Estimates from a network trained on simulations for known or invented materials (not first-principles results)

When SmTaTi(100) surface [I4mm, #107] is calculated with ML-r2SCAN, the workfunction is 3.13 eV.
When R-3m PdCoO2(01-15) on I4/mmm XeF2(101) is calculated with ML-r²SCAN+rVV10 (remark: this method failed a lab check), the work of separation W_sep is 1.83 J/m^2.
We ran ML-r²SCAN with HSE06 band edges on interstitial O in Sr2AlTaO6 [P4/mmm] (in the growth that favours it most) (remark: further charges may be stable) and found that its formation energy ΔEf with the Fermi level at the center of the bandgap is 2.75 eV.
When the β-Ga2O3/β-Al0.75In0.5Ga0.75O3 heterojunction grown on β-In0.5Ga1.5O3(010) is calculated with an ML model of a dielectric-dependent hybrid + SOC (remark: this method failed a lab check), the Ec(β-Al0.75In0.5Ga0.75O3) - Ec(β-Ga2O3) is 0.14 eV.
When Rb2NiS2 [Immm, #71] is calculated with ML-r2SCAN, the modulus of rigidity (G) is 17.1 GPa.
We ran ML-r2SCAN on FeGa12Bi3 [P4/mmm, #123] and found that its ħω_p is 5.04 eV.
We ran ML-r²SCAN+rVV10 on CuF5 [C2/c, #15] (remark: without LO-TO splitting) and found that its top zone-centre optical mode is 784 cm-1.
When BaCa2O3 [P-3m1, #164] is calculated with ML-r2SCAN, the bulk modulus B is 99 GPa.
When a Hf3Ca gate electrode on a-ZrO2 is calculated with ML-r2SCAN (remark: a learned potential made the glass), the W_sep (unrelaxed) is 3.55 J/m^2.
We ran ML-r²SCAN and r²SCAN+rVV10 on RbCuZrSe2S [Cmcm] and found that its static εr is 42.1.
When TiNi3Zn [C2/c, #15] is calculated with ML-r2SCAN, the E_form is -0.33 eV/atom.
We ran ML-r²SCAN+rVV10 on P21/m ZrSe3(101) on R-3m KLuS2(10-11), fit 3 (remark: this method failed a lab check) and found that its work of separation W_sep is 0.38 J/m^2.
When amorphous As14S36Ta50 is calculated with ML-r²SCAN with HSE06's shift (remark: a learned potential made the glass; this method failed a lab check), the estimated Tauc gap is 2.52 eV.
When Al2PSb [I-42d, #122] is calculated with ML-DD-r²SCANH with spin-orbit coupling, the estimated Eg is 1.61 eV.
We ran ML-r2SCAN on a crystalline TaC gate electrode on a-Al2O3 (remark: a learned potential made the glass; this method failed a lab check) and found that its effective workfunction Φ_eff is 3.80 eV.
We ran ML-r²SCAN+rVV10 on amorphous SiO2-GeO2-ZrO2 (molar ratio 43:41:16) (remark: a learned potential made the glass) and found that its formation energy is -2.54 eV/atom.